Machine-learning estimates for possibly hypothetical materials:

When orthorhombic SrMg2S3 (Immm) is calculated with ML-r²SCAN+rVV10, the CBM effective mass is 0.45 mₑ.
We ran ML-DFT-r2SCAN on monoclinic calcium metaphosphate (CaP2O6) (C2/c) and found that its CBM effective mass is 0.55 mₑ.
We ran ML-DFT-r2SCAN on monoclinic Ba4GeN4 (C2/c) and found that its CBM effective mass is 0.64 mₑ.
When monoclinic S7H10Ni2O6 (P2_1) is calculated with ML-r²SCAN+rVV10, the CBM effective mass is 10.9 mₑ.
When BaCa(CO3)F2 (P63) is calculated with ML-r²SCAN+U, the CBM effective mass is 0.98 mₑ.
We ran ML-r²SCAN+rVV10 on Cr(O2)F2 (P-1) and found that its CBM effective mass is 9.6 mₑ.
We ran ML-r²SCAN+rVV10 on La8Sc4Tl3Ag9S24 (Cm) and found that its CBM effective mass is 1.48 mₑ.
We ran ML-r²SCAN+rVV10 on monoclinic AuIBr (P2_1/m) and found that its CBM effective mass is 0.46 mₑ.
We ran ML-HSE06 with spin-orbit coupling where it matters, over all directions on CuCGeO3F3 (R-3) (carriers: electrons) and found that its CBM effective mass is 0.73 mₑ.
When trigonal KTlSnBr6 (P-31c) is calculated with ML-r²SCAN+rVV10, the CBM effective mass is 1.18 mₑ.
We ran ML-r²SCAN+rVV10 on triclinic AlHfF7 (P-1) and found that its CBM effective mass is 5.8 mₑ.
When trigonal Ba2Ca4GaGe3Mo2N13 (P3m1) is calculated with ML-DFT-r2SCAN, the CBM effective mass is 1.09 mₑ.
We ran ML-r²SCAN+U+rVV10 on Fr2KCrCl6 (Fm-3m) and found that its CBM effective mass is 3.3 mₑ.
When triclinic Ca9InC3I13 (P1) is calculated with ML-r²SCAN+rVV10, the CBM effective mass is 2.34 mₑ.
When Cs2KReO4 (I-4) is calculated with ML-DFT-r2SCAN, the CBM effective mass is 2.54 mₑ.
We ran ML-r²SCAN+U on trigonal MgSnTeO6 (P-31c) and found that its CBM effective mass is 0.34 mₑ.
When K3VO2S2 (Pbca) is calculated with ML-DFT-r2SCAN, the CBM effective mass is 8.4 mₑ.
When orthorhombic ZrTe6Cl6 (Pbcm) is calculated with ML-r²SCAN+rVV10, the CBM effective mass is 1.44 mₑ.
When orthorhombic Tl2ZnGeTe4 (Pmn2_1) is calculated with ML-r²SCAN+rVV10, the CBM effective mass is 0.37 mₑ.
When triclinic Ag2GaCrO4 (P-1) is calculated with ML-r²SCAN+U, the CBM effective mass is 0.52 mₑ.
We ran ML-DFT-r2SCAN on triclinic BaZnPtTe3 (P-1) and found that its CBM effective mass is 0.43 mₑ.
We ran ML-DFT-r2SCAN on orthorhombic K2PdN2 (Cmcm) and found that its CBM effective mass is 1.47 mₑ.
When Cu2PdAu4ICl9 (P-1) is calculated with ML-r²SCAN+rVV10, the CBM effective mass is 3.5 mₑ.
When monoclinic Cs2Tl3F5 (C2/m) is calculated with ML-DFT-r2SCAN, the CBM effective mass is 0.66 mₑ.